Estimated by a model fitted to DFT

Pm-3m Ti3AlN(111) on R-3m Bi4Se3(0001); surrogate r2SCAN+rVV10; work of separation (WoS) 2.42 J/m2
film of fcc Pt(111) on cubic SiC₂N₄(110); surrogate r2SCAN+rVV10 (remark: this method failed a lab check: work of separation); work of separation (WoS) 0.4 J/m2